Estimates for ideal, clean interfaces

With estimated r2SCAN+rVV10, we obtain for cubic ErMg (110) with a hexagonal TaB₂ (101̄1) overlayer a work per unit area to separate the interface into two free surfaces of 2.94 J/m^2.
Calculations on trigonal Ag₂F (101̄0) with a cubic VIr₃ (110) overlayer with estimated r2SCAN+rVV10 yield a work per unit area to separate the interface into two free surfaces of 2.52 J/m^2.
Calculations on Cmc21 WP2(010) on Pm-3m PrCd(100) with estimated r2SCAN+rVV10 yield a work per unit area to separate the interface into two free surfaces of 3.07 J/m^2.
With estimated r2SCAN+rVV10, we obtain for cubic SrSe (100) with a cubic K₂SnCl₆ (100) overlayer a work per unit area to separate the interface into two free surfaces of 0.23 J/m^2.
Calculations on tetragonal ZnF₂ (110) with a tetragonal Rb₂HgO₂ (001) overlayer with estimated r2SCAN+rVV10 yield a work per unit area to separate the interface into two free surfaces of 0.33 J/m^2.
Calculations on cubic Y₂C₃ (110) with a cubic Co₂FeAl (110) overlayer with estimated r2SCAN+rVV10 yield a work per unit area to separate the interface into two free surfaces of 2.51 J/m^2.
With estimated r2SCAN+rVV10, we obtain for monoclinic MoTe₂ (001) with a tetragonal Ta₅Si₃ (101) overlayer a work per unit area to separate the interface into two free surfaces of 1.65 J/m^2.
With estimated r2SCAN+rVV10, we obtain for cubic MgAl₂O₄ (100) with a cubic ScPd₃ (100) overlayer (remark: this method failed a lab check: work of separation) a work per unit area to separate the interface into two free surfaces of 2.61 J/m^2.
Calculations on orthorhombic SiSe₂ (110) with a hexagonal NiAs (101̄1) overlayer with estimated r2SCAN+rVV10 (remark: this method failed a lab check: work of separation) yield a work per unit area to separate the interface into two free surfaces of 0.69 J/m^2.
Calculations on orthorhombic SiSe₂ (110) with a hexagonal Zr (101̄0) overlayer with estimated r2SCAN+rVV10 (remark: this method failed a lab check: work of separation) yield a work per unit area to separate the interface into two free surfaces of 2.6 J/m^2.
With estimated r2SCAN+rVV10, we obtain for TiSi₂ (010) [Fddd] with a tetragonal Mo₂B (211) overlayer a work per unit area to separate the interface into two free surfaces of 4.09 J/m^2.
With estimated r2SCAN+rVV10, we obtain for orthorhombic BaCu₄S₃ (011) with a cubic YPt₃ (110) overlayer (remark: this method failed a lab check: work of separation) a work per unit area to separate the interface into two free surfaces of 2.28 J/m^2.